{"formula": "CdMg2F6", "sg": "C2/m", "xc": "ML-DFT-r2SCAN", "static dielectric constant": 5.85}
{"formula": "K6Ta2SnO10", "sg": "I4mm", "xc": "ML-DFT-r2SCAN", "static dielectric constant": 14.4}
{"formula": "K3MgFePO8", "sg": "Pnma", "xc": "ML-DFT-r2SCAN", "static dielectric constant": 7.5}
{"formula": "Ba2YSi3PO12", "sg": "Pnnm", "xc": "ML-DFT-r2SCAN", "static dielectric constant": 9.4}
{"formula": "Cs2Mg3SiP4", "sg": "Cm", "xc": "ML-HSEsol", "static dielectric constant": 10.8}
{"formula": "Rb2ReF6", "sg": "P-3m1", "xc": "ML-DFT-r2SCAN", "static dielectric constant": 5.96}
{"formula": "BaGe2O4", "sg": "P3", "xc": "ML-DFT-r2SCAN", "static dielectric constant": 9.7}
{"formula": "barite (BaSO4)", "xc": "ML-DFT-r2SCAN", "static dielectric constant": 10.3}
{"formula": "Sr3Nb2Zn3Co2O14", "sg": "Cm", "xc": "ML-r2SCAN+U and HSE06", "static dielectric constant": 26.8}
{"formula": "Pb2PuO4", "sg": "P4_2/mbc", "xc": "ML-DFT-r2SCAN", "static dielectric constant": 17.3}
{"formula": "BaSrPdO3", "sg": "R-3", "xc": "ML-DFT-r2SCAN", "static dielectric constant": 16.3}
{"formula": "RbPaSe2S", "sg": "P4/mmm", "xc": "ML-r2SCAN and r2SCAN+rVV10", "static dielectric constant": 28.9}
{"formula": "Si16OS31", "sg": "P-3c1", "xc": "ML-DFT-HSE06", "static dielectric constant": 6.6}
{"formula": "MgMn4V4CuO18", "sg": "P-1", "xc": "ML-r2SCAN+U, with HSE06's ε∞", "static dielectric constant": 12.1}
{"formula": "SrTeO4", "sg": "P21/c", "xc": "ML-DFT-r2SCAN", "static dielectric constant": 10.5}
{"formula": "RaAl2GeN4", "sg": "Pmn2_1", "xc": "ML-DFT-r2SCAN", "static dielectric constant": 13.1}
{"formula": "Na3VS4", "sg": "P-421c", "xc": "ML-DFT-r2SCAN", "static dielectric constant": 9.2}
{"formula": "AgCd3InS5", "sg": "P1", "xc": "ML-DFT-r2SCAN", "static dielectric constant": 9.2}
{"formula": "Gd3InS6", "sg": "Cmc2_1", "xc": "ML-r2SCAN, with HSE06's ε∞", "static dielectric constant": 13.7}
{"formula": "YCrB4", "sg": "Pbam", "xc": "ML-DFT-r2SCAN", "static dielectric constant": 32.4}
{"formula": "Ca3SnSbO2F3", "sg": "P-1", "xc": "ML-r2SCAN and r2SCAN+rVV10", "static dielectric constant": 15.1}
{"formula": "SnTa2O6", "sg": "P-31m", "xc": "ML-DFT-HSE06", "static dielectric constant": 56.0}
{"formula": "Ni8CrRh15O32", "sg": "P-31m", "xc": "ML-r2SCAN+U and HSE06", "static dielectric constant": 10.1}
{"formula": "RbLuO2", "sg": "R-3m", "xc": "ML-DFT-HSE06", "static dielectric constant": 14.3}